These calculated values have been blurred a little, so none is exact.

Density functional theory with approximate dielectric-dependent hybrid with spin–orbit coupling puts the VBO (PbSn0.25Ti0.75O3 − Ba0.5Pb0.5TiO3) for the junction between PbTi0.75Sn0.25O3 and Pb0.5Ba0.5TiO3 on a (001) SrTiO3 substrate at about -0.12 eV.
The short answer is that the approximate HSE06 with spin–orbit coupling VBO (Si0.28125Ge0.71875 − Si0.75Ge0.25) for the junction between Ge0.71875Si0.28125 and Ge0.25Si0.75 on a (001) Si0.25Ge0.75 substrate is 0.11 eV.
For the junction between Al0.375In0.625Sb and In0.25Al0.4375Ga0.3125Sb on a (001) In0.625Al0.375Sb substrate, the VBO (In0.625Al0.375Sb − In0.25Al0.4375Ga0.3125Sb) at the approximate HSE06 with spin–orbit coupling level of theory is -0.11 eV.
For Al0.3125Ga0.6875As/In0.375Ga0.625As0.0625P0.9375 on GaAs(001), we find the approximate HSE06 with spin–orbit coupling VBO (Al0.3125Ga0.6875As − In0.375Ga0.625As0.0625P0.9375) to be about 0.33 eV.
For reference, the approximate HSE06 with spin–orbit coupling VBO (GaAs − GaAs0.8125Sb0.1875) for the junction between GaAs and GaSb0.1875As0.8125 on a (001) GaAs substrate is about -0.4 eV.
The approximate HSE06 with spin–orbit coupling data give the VBO (InAs0.6875Sb0.3125 − In0.5625Ga0.4375Sb) for InAs0.6875Sb0.3125/In0.5625Ga0.4375Sb on InAs0.6875Sb0.3125(001) (remark: a layer has next to no gap) as about -0.40 eV.
For AlAs0.375Sb0.625/AlSb on GaSb(001), the VBO (AlAs0.375Sb0.625 − AlSb) at the approximate HSE06 with spin–orbit coupling level of theory is about 0.0 eV.
